Approximate values: calculated results with some random noise added.

For Al on Hf's site next to N on O's site in HfO2 (Pca21), the approximate DFT (r2SCAN) metastable (+/0) level relative to the valence band maximum is 1.59 eV.
The approximate DFT (r2SCAN) number for the E$_m$ (3D) of Mn$_{i}$ diffusion in GaP (q = 0, unpaired electrons: 3) is about 0.76 eV.
System: the Σ5(210) Cu tilt boundary decorated with S at the open substitutional site; functional: approximate r2SCAN (Ansatz, relaxing); segregation energy per defect: -1.06 eV.
Evaluating the hole barrier from SiS$_2$ into MoS$_2$ for Ibam SiS2(100) on R3m MoS2(0001) with approximate r2SCAN+rVV10 with HSE06 band edges gives -0.69 eV.
The predicted rigid work of separation for a Pd$_3$Sr gate electrode on a-SiO$_2$ (remark: a learned potential made the glass), using approximate DFT (r2SCAN), is about 1.36 J/m^2.
The approximate hybrid DFT (HSE06) E$_m$ (3D) for Mo$_{i}$ diffusion in diamond-cubic C (q = 0) (remark: At the highest saddle the closed shell isn't the lowest electronic state) is about 4.3 eV.
For the electron barrier from InAs into In$_{0.25}$Ga$_{0.75}$P$_{0.125}$Sb$_{0.875}$ for the junction between InAs and In$_{0.25}$Ga$_{0.75}$P$_{0.125}$Sb$_{0.875}$, strained to InAs (001), the approximate HSE06 + spin-orbit coupling value is about 0.65 eV.
For H in an interstitial position adjacent to a substitutional Pd atom in Si, we find the approximate hybrid DFT (HSE06) association energy for Pd$_{Si}^{0}$ + H$_{i}^{-}$ ⇌ (Pd$_{Si}$-H$_{i}$)$^{-}$ (isolated defects minus complex) to be 1.67 eV.
Approximate hybrid DFT (HSE06) predicts the association energy for neutral pair from neutral constituents (isolated defects minus complex) for H in an interstitial position adjacent to a La-site vacancy in rhombohedral LaAlO$_3$ (R$\bar{3}$c) (remark: the host may rearrange around v_La–H_i(0)) to be 6.9 eV.
The value we adopt for the approximate hybrid DFT (HSE06) E(impurity at interface) − E(impurity in bulk Ge) of substitutional Ga on Ge or Si sites at the Ge/Si(110) interface (1.59×10¹⁴ atoms/cm²) is about 0.05 eV.
Using approximate DFT (r2SCAN), we find that the GB segregation free energy for the Na impurity in Ti at T = 800 K is about -0.06 eV.
When Al on Hf's site next to Lu on Hf's site in monoclinic HfO2 (P21/c) (remark: the host may rearrange around Al_Hf–Lu_Hf(0)) is treated with approximate hybrid DFT (HSE06), the association energy for neutral pair from neutral constituents (isolated defects minus complex) is 1.1 eV.
The table lists the approximate r2SCAN+rVV10 with HSE06 band edges electron barrier from PtTe$_2$ into WSeTe for WSeTe on PtTe2 as 0.69 eV.
Going by approximate DFT (r2SCAN), the change in the band offsets of Al$_{0.25}$Ga$_{0.75}$As relative to GaAs for Bi substituting for As at the Al$_{0.25}$Ga$_{0.75}$As/GaAs(001) heterointerface (0.78×10¹⁴ atoms/cm²) should be 0.0 eV.
The approximate hybrid DFT (HSE06) result for the (-/2-) level's depth below the conduction band minimum of a substitutional Si atom adjacent to a substitutional Be atom in cubic diamond (C) is about 0.7 eV.
